Machine-learning estimates, not calculations

When Be on Ge's site next to N on O's site in rutile GeO2 (space group P42/mnm) is calculated with ML-HSE06, the E_b for Be_Ge^-2 + N_O^-1 ⇌ (Be_Ge–N_O)^-3 (positive if bound) is -1.33 eV. When the F_i-Mg_Ga complex in beta-Ga2O3 is calculated with estimated HSE06, the E_b for E_F at the CBM (positive if bound) is -0.02 eV. We ran ML-predicted HSE06 on interstitial As next to interstitial Li in zinc-blende GaAs (space group F-43m) and found that its E_b for As_i^+1 + Li_i^+1 ⇌ (As_i–Li_i)^+2 (positive if bound) is -0.04 eV. When the P_N-Mn_Ga complex in wurtzite GaN (space group No. 186) is calculated with ML-estimated HSE06, the E_b for Mn_Ga^+2 + P_N^0 ⇌ (Mn_Ga–P_N)^+2 (positive if bound) is 0.84 eV. We ran ML-predicted HSE06 on the Zr_W-Ta_W complex in 2H-WS2 and found that its E_b for Ta_W^-1 + Zr_W^-2 ⇌ (Ta_W–Zr_W)^-3 (positive if bound) is -1.12 eV. When the Zr_Al-Si_N complex in 2H-AlN is calculated with surrogate HSE06, the E_b for Si_N^-1 + Zr_Al^-1 ⇌ (Si_N–Zr_Al)^-2 (positive if bound) is 0.18 eV. We ran ML-estimated HSE06 on the Li_i-I_Te complex in cubic CdTe and found that its E_b for I_Te^+1 + Li_i^+1 + 2 e⁻ ⇌ (I_Te–Li_i)^0 (positive if bound) is -0.14 eV. When interstitial C next to interstitial Ni in diamond cubic Si (space group Fd-3m) is calculated with ML-estimated HSE06, the E_b for C_i^0 + Ni_i^0 ⇌ (C_i–Ni_i)^0 (positive if bound) is 0.88 eV. When the Sc_Si-As_N complex in beta-Si3N4 is calculated with ML-predicted HSE06, the E_b for As_N^+1 + Sc_Si^-1 ⇌ (As_N–Sc_Si)^0 (positive if bound) is 0.97 eV. When the Cr_i-Te_Ge complex in diamond-cubic Ge is calculated with ML-HSE06, the E_b for Te_Ge^+2 + Cr_i^0 ⇌ (Te_Ge–Cr_i)^+2 (positive if bound) is 0.35 eV. We ran ML-HSE06 on the H_i-Re_Hf complex in ordered Hf0.5Zr0.5O2 (space group No. 7) (atomically ordered alloy) and found that its E_b for Re_Hf^+3 + H_i^+1 ⇌ (Re_Hf–H_i)^+4 (positive if bound) is -0.17 eV. We ran surrogate HSE06 on the H_i-Ti_B complex in c-BAs and found that its E_b for neutral pair from neutral constituents (positive if bound) is 1.39 eV. When the Va_O-I_O complex in alpha-quartz SiO2 (space group No. 154) is calculated with estimated HSE06, the E_b for I_O^0 + Va_O^-1 ⇌ (I_O–Va_O)^-1 (positive if bound) is 1.88 eV. When Al on Zr's site next to B on Zr's site in monoclinic ZrO2 (space group P21/c) is calculated with ML-HSE06, the E_b for E_F at the CBM (positive if bound) is 0.14 eV. When B on In's site next to N on O's site in bixbyite In2O3 (space group Ia-3) is calculated with surrogate HSE06, the E_b for B_In^+1 + N_O^+4 ⇌ (B_In–N_O)^+5 (positive if bound) is 1.86 eV. We ran ML-estimated HSE06 on the F_i-Va_O complex in ceria (CeO2) and found that its E_b for Va_O^+2 + F_i^0 ⇌ (Va_O–F_i)^+2 (positive if bound) is 0.71 eV.